# Learned estimates of DFT results for known or invented materials

- Al5 Cu5 Pr2 (No. 47): ML-LDA density 6.27 g/cm^3
- La8Si4Sb12Pd3Au (Fm-3): ML-r2SCAN density 6.98 g/cm^3
- Au4 Ba3 In2 (No. 12): ML-r2SCAN density 8.85 g/cm^3
- Ba2 N6 P2 Si1 (No. 20): ML-r2SCAN+rVV10 density 4.92 g/cm^3
- Cu2 Li2 Te4 Tm1 (No. 164): ML-optB86b-vdW density 6.19 g/cm^3
- Bi5 Cl4 I4 La3 O8 (No. 99): ML-r2SCAN+rVV10 density 6.95 g/cm^3
- Al1 C2 Cr2 Ti1 (No. 194): ML-r2SCAN density 5.03 g/cm^3
- Ba1 Ga2 In2 O7 (No. 136): ML-r2SCAN density 6.21 g/cm^3
- Cs5 Ga1 O2 Se1 (No. 123): ML-r2SCAN+rVV10 density 4.07 g/cm^3
- K2 Mo2 O21 Ti8 (No. 13): ML-PBEsol density 4.03 g/cm^3
- Co4 Ga1 V1 (No. 216): ML-r2SCAN density 8.39 g/cm^3
- Co1 Cr2 Cu1 Se6 (No. 156): ML-r2SCAN density 6.03 g/cm^3
- P2 S10 Sn2 Sr1 (No. 9): ML-r2SCAN density 3.03 g/cm^3
- Zn2GaS2N (P3m1): ML-HSE06 density 4.64 g/cm^3
- Ca1 Ga6 Ge8 Pd2 Yb3 (No. 164): ML-r2SCAN density 7.15 g/cm^3
- Ga3 O6 Y1 (No. 148): ML-HSE06 density 5.85 g/cm^3
- Cs3 Ge4 Rb1 Se20 Ta4 (No. 136): ML-r2SCAN+rVV10 density 5.14 g/cm^3
- Sc2MnO4 (Cm): ML-r2SCAN density 4.21 g/cm^3
- Mg4W3Pt (Pmmm): ML-r2SCAN density 10.4 g/cm^3
- C$_{15}$H$_{11}$S$_5$O (No. 2): ML-r2SCAN+rVV10 density 1.64 g/cm^3
- Fe1 Nb3 Si2 (No. 139): ML-r2SCAN density 7.02 g/cm^3
- Li8 S1 Se1 Te2 (No. 139): ML-r2SCAN density 2.97 g/cm^3
- Nb6 Ta1 Ti1 (No. 38): ML-r2SCAN density 9.2 g/cm^3
- Hg2ZnS3 (P42/mmc): ML-r2SCAN+rVV10 density 6.68 g/cm^3